# Output of a DFT surrogate for possibly hypothetical materials (not calculations)

Calculations on Sr₂In₇Sn₃Au₂ in Fmmm with ML-r²SCAN yield an estimated Eg (with SOC) of 0.0 eV.
Calculations on YSc₃Al₄Se₁₂ in C2/c with ML-HSE06 yield an estimated Eg (with SOC) of 2.2 eV.
With ML-HSE06, we obtain for BaCaAu2Bi2 in P-3m1 an estimated Eg (with SOC) of 0.0 eV.
With ML-HSE06, we obtain for Mg2H31C14I4N7 in Cmmm an estimated Eg (with SOC) of 3.8 eV.
Calculations on CaSnSe₂ in R-3m with ML-r²SCAN+rVV10 yield an estimated Eg (with SOC) of 1.1 eV.
With ML-r²SCAN, we obtain for SnPdGe₄ in I4₁/amd an estimated Eg (with SOC) of 0.0 eV.
Calculations on LiGeON in Pca21 with ML-HSE06 yield an estimated Eg (with SOC) of 4.8 eV.
With ML-r²SCAN, we obtain for NbAuZn4 in P6/mmm an estimated Eg (with SOC) of 0.0 eV.
With ML-r²SCAN, we obtain for Sr₂Ca₆HfZrNi₃ in P1 an estimated Eg (with SOC) of 0.0 eV.
Calculations on ZnInAsSe in P-4m2 with ML-HSE06 yield an estimated Eg (with SOC) of 0.9 eV.
With ML-HSE06, we obtain for Fe9H8BrF3Se in P-1 an estimated Eg (with SOC) of 1.6 eV.
With ML-HSE06, we obtain for Ni₆H₈AgN₃O₂ in P2₁ an estimated Eg (with SOC) of 1.6 eV.
Calculations on Tl₄I₃F in Immm with ML-r²SCAN+rVV10 yield an estimated Eg (with SOC) of 1.8 eV.
With ML-HSE06, we obtain for AgZnInS3 in I-42d an estimated Eg (with SOC) of 1.8 eV.
Calculations on MgGe6In in P4/mmm with ML-r²SCAN yield an estimated Eg (with SOC) of 0.0 eV.
With ML-r²SCAN+rVV10, we obtain for Tl₃Sc₃PaS₈ in R-3m an estimated Eg (with SOC) of 0.2 eV.
With ML-r²SCAN, we obtain for Fe₆PtZn in Fm-3m an estimated Eg (with SOC) of 0.0 eV.
With ML-r²SCAN, we obtain for Sm₂SO₂ in I4/mmm (remark: 4f levels left out) an estimated Eg (with SOC) of 3.2 eV.
With ML-HSE06, we obtain for K₂FrInI₄ in P2/m an estimated Eg (with SOC) of 3.4 eV.
With ML-HSE06, we obtain for K₁₀Y₉Hf₃CrTe₂₅Se in P-1 an estimated Eg (with SOC) of 1.2 eV.
Calculations on C₁₈H₁₉IO₂ in P2₁ with ML-HSE06 yield an estimated Eg (with SOC) of 4.1 eV.
Calculations on Cs₂Y₂MnSnI₁₂ in P312 with ML-HSE06 yield an estimated Eg (with SOC) of 3.2 eV.
With ML-r²SCAN, we obtain for U₃Os₂C₅ in I4/mmm an estimated Eg (with SOC) of 0.0 eV.
Calculations on Pt₆AgIn₈ in R-3 with ML-r²SCAN yield an estimated Eg (with SOC) of 0.0 eV.
With ML-HSE06, we obtain for N2O5 in Pbam an estimated Eg (with SOC) of 4.2 eV.
Calculations on Cs₂LaH₃O₃F₂ in P2₁/m with ML-HSE06 yield an estimated Eg (with SOC) of 6.1 eV.
With ML-r²SCAN, we obtain for Sr₂Ir₉B₆ in P6/mmm an estimated Eg (with SOC) of 0.0 eV.
With ML-HSE06, we obtain for Ca6Tl7Zn2Hg2Sb6 in C2/m an estimated Eg (with SOC) of 0.0 eV.
With ML-HSE06, we obtain for CaAs₂N₄ in I422 an estimated Eg (with SOC) of 3.7 eV.
With ML-HSE06, we obtain for CeI₂Cl₂ in Cmmm an estimated Eg (with SOC) of 1.2 eV.
With ML-HSE06, we obtain for La₂ZnPtO₆ in C2/m an estimated Eg (with SOC) of 3.3 eV.
With ML-r²SCAN+rVV10, we obtain for ZnGa₂Te₂Se₂ in P1 an estimated Eg (with SOC) of 1.5 eV.